1. Al(111)/MnP-type PtSi(111) interface: ML-r2SCAN+rVV10 (remark: this method failed a lab check) work of separation 2.26 J/m^2
2. Au(001)/scheelite-type BaWO4(101) interface: ML-r2SCAN+rVV10 (remark: this method failed a lab check) work of separation 0.48 J/m^2
3. Ag(001)/FeSi-type RhSi(110) interface: ML-r2SCAN+rVV10 (remark: this method failed a lab check) work of separation 2.14 J/m^2
4. Ag(111)/SiC(10−10) (4H type) interface: ML-r2SCAN+rVV10 (remark: this method failed a lab check) work of separation 2.11 J/m^2
5. Tl(0001) on YF3(010) (β-YF3 structure): ML-r2SCAN+rVV10 (remark: this method failed a lab check) work of separation 0.28 J/m^2
6. Al3Sc(111)/Zr-ended orthorhombic perovskite-type CaZrO3(010) interface: ML-r2SCAN+rVV10 (remark: this method failed a lab check) work of separation 1.32 J/m^2
7. Cr(110) on TiO2-ended BaTiO3(001) (cubic perovskite structure): ML-r2SCAN+rVV10 (remark: this method failed a lab check) work of separation 2.31 J/m^2
8. Cu(111) on NiGe(210) (MnP structure): ML-r2SCAN+rVV10 (remark: this method failed a lab check) work of separation 2.58 J/m^2
9. Na(110)/orthorhombic perovskite-type LaScO3(001) interface: ML-r2SCAN+rVV10 (remark: this method failed a lab check) work of separation 0.63 J/m^2
10. Ca(111)/C-ended antiperovskite-type Ti3AlC(001) interface: ML-r2SCAN+rVV10 (remark: this method failed a lab check) work of separation 1.82 J/m^2
11. Nb(110)/γ-LiAlO2-type LiAlO2(100) interface: ML-r2SCAN+rVV10 (remark: this method failed a lab check) work of separation 1.00 J/m^2
12. Ir(111)/TaN-ended ε-Fe2N-type Ta2N(10−11) interface: ML-r2SCAN+rVV10 (remark: this method failed a lab check) work of separation 3.78 J/m^2
13. Re(0001)/HfO2(100) (polar orthorhombic hafnia type) interface: ML-r2SCAN+rVV10 (remark: this method failed a lab check) work of separation 1.76 J/m^2
14. La(111)/β-NaFeO2-type LiGaO2(010) interface: ML-r2SCAN+rVV10 (remark: this method failed a lab check) work of separation 2.28 J/m^2
15. Pt(001)/Ta-ended TaN(10−12) (tungsten carbide type) interface: ML-r2SCAN+rVV10 (remark: this method failed a lab check) work of separation 5.50 J/m^2
16. Re(0001) on NaF(001) (rock salt structure): ML-r2SCAN+rVV10 (remark: this method failed a lab check) work of separation 0.40 J/m^2
17. W(110) on YVO4(110) (zircon structure): ML-r2SCAN+rVV10 (remark: this method failed a lab check) work of separation 1.66 J/m^2
18. Ga(010)/FeSi-type RhSi(001) interface: ML-r2SCAN+rVV10 (remark: this method failed a lab check) work of separation 2.13 J/m^2
19. Sn(100) on ThO2(110) (fluorite structure): ML-r2SCAN+rVV10 (remark: this method failed a lab check) work of separation 0.83 J/m^2
20. Mo(110)/molybdenum disilicide-type MoSi2(001) interface: ML-r2SCAN+rVV10 (remark: this method failed a lab check) work of separation 4.75 J/m^2
21. Cd(0001) on MgO(110) (rock salt structure): ML-r2SCAN+rVV10 (remark: this method failed a lab check) work of separation 1.11 J/m^2
22. Al(001) on MoO2(100) (tugarinovite structure): ML-r2SCAN+rVV10 (remark: this method failed a lab check) work of separation 1.92 J/m^2
23. Na(110)/α-MoB-type MoB(112) interface: ML-r2SCAN+rVV10 (remark: this method failed a lab check) work of separation 1.43 J/m^2
24. CoAl(110)/anti-CdI2-type Nb2C(0001) interface: ML-r2SCAN+rVV10 (remark: this method failed a lab check) work of separation 4.77 J/m^2